Estimates, from a fitted model

Columns: ML-estimated ΔH_f [eV/atom]; ML-estimated bulk modulus [GPa]; ML-estimated linear coefficient of thermal expansion [10⁻⁶/K]
KNbO2F2 is -3.05, 53, 16.6
Cu2SiRu is -0.25, 185, 12.1
PrK3O3 is -2.25, 45.8, 20.8
TiSn2Br8 is -1.04, 14.7, 26.0